Predictions of a model fitted to DFT for real and hypothetical materials (not simulated directly):

## tetragonal Si₂CP(001) (space group I4̄2d)
ML-r2SCAN meta-GGA results
surface energy: 1.6 J/m^2

## tetragonal Pd₈CuSc₂ (space group P4/mmm)
ML-r2SCAN meta-GGA results
compression modulus: 157 GPa